compound	space group	system	method	remark	result
amorphous Si86Sn9Cu5 oxide	-	-	ML-r²SCAN	a learned potential made the glass	dielectric constant κ (static) 4.5
BaTe3 (barium tritelluride)	P-42_1m, No. 113	Br(Te)	ML-HSE06	further charges may be stable	E(+1/0) - E_VBM 0.9 eV
Sr4MgCdAs2P2	Cmc2_1, No. 36	-	ML-r2SCAN and r2SCAN+rVV10	-	static k value 15
Y4O (110)	Cmce, No. 64	-	ML-r²SCAN	-	workfunction 3.2 eV